Approximate values from a learned model for materials that may not exist (not first-principles results)

Calculations on Si and La on each other's sites in La2SiO5 (space group C2/c) (charge: 0) with ML-r²SCAN yield an energy cost of swapping two nearby atoms of 5.55 eV.
With ML-r2SCAN+rVV10, we obtain for Mo₃Al₂C (110) (P4₁32) on top of CaBr₂ (100) (Pnnm) (remark: this method failed a lab check) a work of separation of 0.66 J m⁻².
With ML-r2SCAN+rVV10, we obtain for a-La–Ta–Hf–Mg–O (25.3 at.% La, 5.7 at.% Ta, 3.4 at.% Hf, 3.4 at.% Mg and 62.3 at.% O) (remark: a learned potential made the glass) a formation energy of -3.59 eV/atom.
With ML-r²SCAN, we obtain for a (010)-oriented surface of BeCsDyTe₃ (space group Cmcm) (remark: 4f levels left out) an ionisation energy of 2.66 eV.
Calculations on SbPdO3 (space group R-3c) with ML-HSE06 yield a predicted band-gap energy of 0.00 eV.
Calculations on La2AgGaTe5 (space group Cmc21) with ML-r2SCAN+rVV10 yield a shear modulus μ of 21.9 GPa.
Calculations on a-Si–Hf–O (27 at.% Si, 6.3 at.% Hf and 66.7 at.% O) with ML-r2SCAN with HSE06's shift (remark: a learned potential made the glass; this method failed a lab check) yield a predicted Tauc band gap of 6.45 eV.
With ML-HSE06, we obtain for InLuO₃ (space group Pnma) a predicted band-gap energy of 4.04 eV.
With ML-r²SCAN, we obtain for Ca₃Cu₄F₂₂Na₂ (space group Pbcm) a B0 of 47.4 GPa.
With ML-r2SCAN+rVV10 with HSE06 band edges, we obtain for P41212 TeO2(110) on I-42d CuGaS2(101), fit 2 a valence-band offset (TeO₂ minus CuGaS₂) of -1.48 eV.
With ML-r²SCAN, we obtain for the (017) surface of Y6Fe2Sn (space group Immm) a DFT-r2SCAN adsorption energy of atomic hydrogen of -1.18 eV.
Calculations on a neutral Zn monovacancy in CuNiSbZn₂ (space group P6̄) (Zn-rich) with ML-r2SCAN+rVV10 yield an E_f of 0.37 eV.
With ML-DD-RSH-CAM with spin-orbit coupling, we obtain for BaN₅PSi₂ (space group P2₁2₁2₁) a predicted band-gap energy of 5.83 eV.
With ML-r²SCAN, we obtain for a (101)-oriented surface of CdNa₂STe (space group Ima2) a DFT-r2SCAN adsorption energy of atomic carbon of 4.80 eV.
With ML-r2SCAN+rVV10, we obtain for As₂AuPaTh₂ (space group P3̄m1) a shear modulus μ of 45.5 GPa.
With ML-r2SCAN+rVV10, we obtain for amorphous Sn43Al32Zr25 oxide (remark: a learned potential made the glass) a formation energy of -2.65 eV/atom.